* ZrRu(111) [Pm-3m] on CuAl(001) [C2/m]: ML-r2SCAN+rVV10 work function of the film minus that of the substrate -0.25 eV
* TiTaCr₄ (F-43m, no. 216): ML-r²SCAN reflectivity at the bottom of the spectral dip 59.9 %
* TaMnC2 (R-3m): ML-r²SCAN imaginary part of the dielectric constant due to interband transitions at 2 eV 17.8
* YMg₄Co₁₃Ag₂Pt₃ (P2/m, no. 10): ML-r²SCAN plasmonic FOM (−Re ε/Im ε) at 633 nm 0.41
* Ti9PbSi2S6 (P-3m1): ML-r²SCAN Young's modulus 146 GPa
* ScNb₄NiC₃Se₃ (Amm2, no. 38): ML-r²SCAN ħω of the lowest plasmon 21.4 eV
* a-Te–Sr–O (24.5 at.% Te, 13.2 at.% Sr and 62.3 at.% O): ML-r2SCAN+rVV10 (remark: a learned potential made the glass) avg. CN of cations 4.96
* In₇GaAs₆P₂ (P-1, no. 2): ML-r2SCAN+rVV10 highest long-wavelength LO phonon frequency ωLO 337 cm-1
* CdCl₂(0001) [R-3m] on AlAs(110) [F-43m], lattice match 2: ML-r2SCAN+rVV10 interface dipole potential -0.08 eV
* Sr2MgGa3Sn4 (P-4m2): ML-r²SCAN imaginary part of the dielectric constant due to interband transitions at 2 eV 25.1
* MoNiP metallic glass (atomic ratio Mo:Ni:P = 72:17:11): ML-r²SCAN (remark: a learned potential made the glass) average bond distance 2.769 angstrom
* Zr₂Ni(101) [I4/mcm]/AlF₃(0001) [R-3c]: ML-r2SCAN+rVV10 with HSE06 band edges (remark: this method failed a lab check) hole Schottky barrier 7.64 eV
* TiS₂ (C2/m, no. 12), Sᵢ, at the chemical potential limit most favorable to the defect: ML-r2SCAN with HSE06 band edges (remark: further charges may be stable) formation energy (charge +2, Fermi level at VBM) 0.77 eV
* CuLu30RhO32 (P4/mmm): ML-r²SCAN single-crystal elastic constant C13 110 GPa
* CaNiPt(PO₄)₃ (P4/mmm, no. 123): ML-r2SCAN+U average speed of sound 3.71 km/s
* Sc₂CoGaSe (P4/nmm, no. 129): ML-r²SCAN imaginary part of the dielectric constant due to interband transitions at 1 eV 21.6